Estimates from a network trained on simulations for materials that may not exist

Calculations on Ca0.5Pb0.5Sn0.75Ti0.25O3/SrTiO3 on LSAT(001) with an ML model of a dielectric-dependent hybrid+SOC (remark: this method failed a lab check) yield a valence band discontinuity ΔEv (positive if higher in the first layer) of 0.83 eV.
With ML-r²SCAN with hybrid band edges, we obtain for a-Zr0.9Ti0.1O1.22N0.52 on top of GaAs (remark: a learned potential made the glass; this method failed a lab check) a conduction band discontinuity ΔEc (positive if higher in the insulator) of 0.78 eV.
Calculations on As33Ge17Se38Te12 glass with ML-r²SCAN+rVV10 (remark: a learned potential made the glass) yield an energy of formation of -0.04 eV/atom.
With ML-r²SCAN+U, we obtain for ordered Na0.5Li1.5TeO3 (space group P21) a ΔHf of -1.77 eV/atom.
Calculations on RbNa2TaSi4O12 (space group C2) with ML-HSE06 yield an estimated VBM–CBM gap of 6.25 eV.
Calculations on the LaIr2/ZnO (0001) metal-semiconductor junction with ML-r2SCAN yield an interfacial energy per unit area (γ_int) of -2.61 J m⁻².
With ML-r²SCAN+D4, we obtain for Zr2Mo2I5Cl4 (space group Immm) a bulk modulus B of 14.6 GPa.
With ML-r²SCAN+rVV10, we obtain for Rb4Zr3Mn3W2Se17 (space group P-31c) a mean κ_lat at room temperature with no phonon–isotope scattering (r2SCAN phonon BTE) of 0.75 W/mK.
With ML-HSE06+SOC, we obtain for CdSe/CdTe on CdTe(001) (remark: this method failed a lab check) a valence band discontinuity ΔEv (positive if higher in the first layer) of -0.42 eV.
With an ML model of the study of adsorption in HSE06 (starting from r²SCAN's structures), we obtain for an YbAuZn(101) slab (space group Pnma) a HSE06 adsorption energy of NH3 of -0.78 eV.
With ML-HSE06, we obtain for Tl2Sr2USe6 (space group C2/m) a high-frequency dielectric constant of 6.20.
Calculations on K2Cu9CdV6O26 (space group Pm) with ML-r²SCAN+U (remark: without LO-TO splitting) yield a highest phonon wavenumber at q = 0 (without LO–TO splitting) of 944 cm-1.
With ML-r2SCAN, we obtain for CoNiCu (space group P4/nmm) an electron-phonon resistivity at 300 K of 3.22 uOhm cm.
Calculations on YInO3 (10-10) on PrScO3 (101) with ML-r²SCAN+rVV10 (remark: this method failed a lab check) yield a separation work of 2.37 J m⁻².
Calculations on a Ta3Pd6Zn(113) slab (space group P21/m) with ML-RPBE yield a RPBE Ead(CO) of -1.48 eV.
Calculations on oxygen in copper at 700 K with ML-r2SCAN yield a grain boundary segregation free energy of -0.82 eV.
With an ML model of a dielectric-dependent hybrid+SOC, we obtain for YScO3/KTa0.5Nb0.5O3 on SrTiO3(001) (remark: this method failed a lab check) a conduction band discontinuity ΔEc (positive if higher in the second layer) of -3.48 eV.
Calculations on amorphous Nb43B40Co17 with ML-r2SCAN (remark: a learned potential made the glass) yield a gravimetric density of 7.63 g/cm^3.
With ML-r²SCAN with HSE06's shift, we obtain for B2O3-doped HfO2 glass (17.6 mol% B2O3) (remark: a learned potential made the glass; this method failed a lab check) an estimated Tauc-plot optical bandgap of 5.67 eV.
With ML-r²SCAN+U, we obtain for BaCrP2O8 (space group P21/c) (remark: without LO-TO splitting) a highest phonon wavenumber at q = 0 (without LO–TO splitting) of 1172 cm-1.
Calculations on Cr7Ge (space group Im-3m) with ML-r2SCAN yield a bulk modulus B of 101 GPa.
With ML-HSE06, we obtain for Sc2Si2O7 (space group P41212) an estimated VBM–CBM gap of 6.52 eV.
With an ML model of a learned potential, we obtain for Ge17S77Sb6 glass a specific mass of 2.53 g/cm^3.
With ML-r²SCAN with HSE06 band edges, we obtain for Li on Be's site in MgBeSn2P4 (space group I-4) (remark: further charges may be stable) a transition level ε(0/1-) measured from the VBM of 0.07 eV.